- amorphous Si70Bi30 oxynitride with 5% N: ML-r²SCAN+rVV10 (remark: a learned potential made the glass) ρ 4.33 g/cm^3
- monoclinic thallium tantalum oxide (Tl2Ta2O5) (Pm): ML-r2SCAN meta-GGA formation enthalpy -2.30 eV per atom